Approximate values from a learned model.

TaV2 on Ge(110) | ML-DFT-r2SCAN | interfacial energy σ: 0.3 J/m2
NbSn2/3C-SiC(110) | ML-DFT-r2SCAN | interfacial energy σ: 2.3 J/m2
Ni2In3/BAs(001) | ML-DFT-r2SCAN | interfacial energy σ: 0.9 J/m2
AuGa2/Si(111), with segregated S | ML-DFT-r2SCAN | interfacial energy σ: 0.4 J/m2
Hf2Ga on CdZnTe2(110) | ML-DFT-r2SCAN | interfacial energy σ: 0.5 J/m2
ErSi on Ge(001) | ML-DFT-r2SCAN | interfacial energy σ: 0.2 J/m2
RhIn/GaSb(100) | ML-DFT-r2SCAN | interfacial energy σ: 0.5 J/m2
Nb3Pt/ZnO(0001) | ML-DFT-r2SCAN | interfacial energy σ: -1.2 J/m2
V3Pt on α-Ga2O3(0001) | ML-DFT-r2SCAN | interfacial energy σ: -0.4 J/m2
RhSi/α-Ga2O3(0001) | ML-DFT-r2SCAN | interfacial energy σ: 0.7 J/m2
NbC/β-Ga2O3(100) | ML-DFT-r2SCAN | interfacial energy σ: 0.6 J/m2
La/InP(110) | ML-DFT-r2SCAN | interfacial energy σ: -3.8 J/m2
Ru/4H-SiC(0001) | ML-DFT-r2SCAN | interfacial energy σ: 1.3 J/m2
ScCu2Ga/InGaP2(001) | ML-DFT-r2SCAN | interfacial energy σ: -0.2 J/m2
WIr3/ZnO(10-10) | ML-DFT-r2SCAN | interfacial energy σ: 2.5 J/m2
PdTe on GaN(0001) | ML-DFT-r2SCAN | interfacial energy σ: 1.4 J/m2
Zr2Co/AlAs(001) | ML-DFT-r2SCAN | interfacial energy σ: -0.1 J/m2
CaSi2/ZnS(110) | ML-DFT-r2SCAN | interfacial energy σ: -1.1 J/m2
Mo3Si/GaAs(110) | ML-DFT-r2SCAN | interfacial energy σ: 1.6 J/m2
Cr3Ge/c-BN(001) | ML-DFT-r2SCAN | interfacial energy σ: 4.4 J/m2
IrGe/c-BN(001) | ML-DFT-r2SCAN | interfacial energy σ: 4.4 J/m2
MgEr on Si(001), with segregated Sc | ML-DFT-r2SCAN | interfacial energy σ: -0.7 J/m2
YPt2 on O-terminated diamond(001) | ML-DFT-r2SCAN | interfacial energy σ: -3.3 J/m2
V3Pd on Si(111) | ML-DFT-r2SCAN | interfacial energy σ: -0.2 J/m2